Surrogate-model predictions

Within surrogate HSE, Si_{i}-Ni_{i} in diamond cubic Si in #227 is found to have a complex binding energy (Ni_{i}[0] + Si_{i}[2+] → (Ni_{i}-Si_{i})[2+], energy cost of separating the pair) of 0.45 eV.

Sb_{C}-Bi_{C} in 4H-SiC was studied in surrogate HSE, where its complex binding energy (Bi_{C}[2+] + Sb_{C}[+] → (Bi_{C}-Sb_{C})[3+], energy cost of separating the pair) equals -0.78 eV.

Within surrogate HSE, La_{Zr}-In_{Zr} in monoclinic ZrO2 in #14 is found to have a complex binding energy (In_{Zr}[+] + La_{Zr}[0] → (In_{Zr}-La_{Zr})[+], energy cost of separating the pair) of 1.27 eV.

Na_{In}-Br_{O} in cubic In2O3 was studied in ML-estimated HSE, where its complex binding energy (Br_{O}[3+] + Na_{In}[0] → (Br_{O}-Na_{In})[3+], energy cost of separating the pair) equals 3.25 eV.

Within ML-HSE, Be_{i}-C_{O} in β-Ga2O3 in #12 is found to have a complex binding energy (Fermi level at the conduction band minimum, energy cost of separating the pair) of 2.8 eV.

Within ML-predicted HSE, N_{i}-Ni_{Ga} in wurtzite GaN is found to have a complex binding energy (Ni_{Ga}[-] + N_{i}[0] → (Ni_{Ga}-N_{i})[-], energy cost of separating the pair) of 0.82 eV.

Within ML-estimated HSE, Cu_{i}-Sn_{C} in cubic diamond (C) is found to have a complex binding energy (Fermi level at the valence band maximum, energy cost of separating the pair) of 0.01 eV.

Within estimated HSE, Na_{Hf}-Ca_{Hf} in monoclinic HfO2 in #14 is found to have a complex binding energy (neutral defects, energy cost of separating the pair) of 1.13 eV.

Lu on La's site next to P on Al's site in rhombohedral LaAlO3 in R-3c was studied in ML-predicted HSE, where its complex binding energy (Lu_{La}[0] + P_{Al}[2+] → (Lu_{La}-P_{Al})[2+], energy cost of separating the pair) equals 0.1 eV.

Within surrogate HSE, C_{i}-V_{Al} in alpha-Al2O3 in #167 is found to have a complex binding energy (V_{Al}[3-] + C_{i}[2-] → (V_{Al}-C_{i})[5-], energy cost of separating the pair) of -1.26 eV.

Within estimated HSE, V_{Ga}-Nb_{Ga} in zinc-blende GaAs is found to have a complex binding energy (Nb_{Ga}[2+] + V_{Ga}[-] → (Nb_{Ga}-V_{Ga})[+], energy cost of separating the pair) of 0.93 eV.

Sc_{Zn}-B_{Ga} in monoclinic ZnGaInO4 in #10 (an ordered alloy) was studied in ML-estimated HSE, where its complex binding energy (neutral defects, energy cost of separating the pair) equals 0.2 eV.